Crystal & Space group & Case & Theory & Remark & Result \\
\hline
AgCuHgSiSe4 & I-4, #82 & Ga substitutional on Si & an ML model of the study of a defect (r2SCAN, against HSE06's band edges) & further charges may be stable & defect formation energy E_f (E_F at midgap, most favorable chemical potentials) 0.49 eV \\
ZrN (100)/monolayer WS2 junction & - & - & ML-r2SCAN+rVV10 with HSE06 band edges & this method failed a lab check & Schottky barrier Φ_n 0.20 eV \\
(103)-oriented CaCoPH surface & P4/nmm, #129 & - & ML-r2SCAN meta-GGA & - & E_surf 1.00 J/m^2 \\
KCdAs & Pbca, #61 & - & ML-r2SCAN meta-GGA & - & ε_elec from r2SCAN 10.0 \\
(HfO2)0.57(SiO2)0.24(BaO)0.19 glass & - & - & ML-r2SCAN with HSE06's shift & a learned potential made the glass; this method failed a lab check & estimated Tauc-plot optical bandgap 5.75 eV \\
amorphous Si0.7Hf0.3O2 on SiGe3 & - & - & ML-r2SCAN with hybrid band edges & a learned potential made the glass; this method failed a lab check & conduction band offset (Si0.7Hf0.3O2 relative to SiGe3) 3.46 eV \\
Sr6CaGe(BO3)6 & R-3, #148 & Tb substitutional on Ca & ML-HSE06 hybrid DFT & further charges may be stable; 4f levels left out & ε(+/0) − E_v 5.32 eV \\
Ba2PtTiO6 & Fm-3m & - & ML-r2SCAN meta-GGA & - & ion-clamped dielectric constant 6.87 \\